Values estimated by a neural network.

TiRh₂Ir (P4/mmm)
functional: ML-DFT-r2SCAN
fraction of incident sunlight absorbed by an opaque specimen: 34.1 %

Mg₄Ir₂SnGe (P6̄m2)
functional: ML-DFT-r2SCAN
fraction of incident sunlight absorbed by an opaque specimen: 46.0 %

ZrCu₂ (I4/mmm)
functional: ML-r2SCAN+rVV10
fraction of incident sunlight absorbed by an opaque specimen: 45.1 %

AuTa₄Se₆S₂ (C2/m)
functional: ML-r2SCAN+rVV10
fraction of incident sunlight absorbed by an opaque specimen: 65.8 %

Lu4GaCo8Ge7 (R-3m)
functional: ML-DFT-r2SCAN
fraction of incident sunlight absorbed by an opaque specimen: 48.2 %

Sc2TaGe2 (P-4m2)
functional: ML-DFT-r2SCAN
fraction of incident sunlight absorbed by an opaque specimen: 49.8 %

Sr₂Rh₃Ga (R3̄m)
functional: ML-DFT-r2SCAN
fraction of incident sunlight absorbed by an opaque specimen: 40.3 %

TiIn₂Zn (F4̄3m)
functional: ML-DFT-r2SCAN
fraction of incident sunlight absorbed by an opaque specimen: 45.0 %

NiScSn₂ (P3̄m1)
functional: ML-DFT-r2SCAN
fraction of incident sunlight absorbed by an opaque specimen: 44.8 %

Fe₅Hf₃ (P2₁/c)
functional: ML-DFT-r2SCAN
fraction of incident sunlight absorbed by an opaque specimen: 41.6 %

Ti5Ru4Zn (P4/mmm)
functional: ML-DFT-r2SCAN
fraction of incident sunlight absorbed by an opaque specimen: 43.0 %

Y₂Ni₆P (R3̄m)
functional: ML-DFT-r2SCAN
fraction of incident sunlight absorbed by an opaque specimen: 40.9 %

Ge₄InMg (P4/mmm)
functional: ML-DFT-r2SCAN
fraction of incident sunlight absorbed by an opaque specimen: 35.8 %

AgSnThPo₄ (Imma)
functional: ML-r2SCAN+rVV10
fraction of incident sunlight absorbed by an opaque specimen: 60.7 %

SrPtZn₂Bi (Imm2)
functional: ML-DFT-r2SCAN
fraction of incident sunlight absorbed by an opaque specimen: 41.1 %

CeAuAl (P6̄m2)
functional: ML-DFT-r2SCAN
fraction of incident sunlight absorbed by an opaque specimen: 41.6 %

Co₅PdZn₆ (Cmmm)
functional: ML-DFT-r2SCAN
fraction of incident sunlight absorbed by an opaque specimen: 38.0 %

Sc₃V₄ZnAu₂ (P4/mbm)
functional: ML-DFT-r2SCAN
fraction of incident sunlight absorbed by an opaque specimen: 44.2 %

Y3CuAg4 (Pmmn)
functional: ML-DFT-r2SCAN
fraction of incident sunlight absorbed by an opaque specimen: 36.8 %

MgCoGa₅ (P4/mmm)
functional: ML-DFT-r2SCAN
fraction of incident sunlight absorbed by an opaque specimen: 32.5 %

Dy3ZrIr2 (Pmc21)
functional: ML-DFT-r2SCAN
fraction of incident sunlight absorbed by an opaque specimen: 47.0 %

CaIrInSn (Cmc21)
functional: ML-DFT-r2SCAN
fraction of incident sunlight absorbed by an opaque specimen: 44.3 %

Y₂MgRh₄Zn₃ (Fmmm)
functional: ML-DFT-r2SCAN
fraction of incident sunlight absorbed by an opaque specimen: 38.8 %

Mg₂In₁₀Ni₄Ag (P4̄2m)
functional: ML-DFT-r2SCAN
fraction of incident sunlight absorbed by an opaque specimen: 29.8 %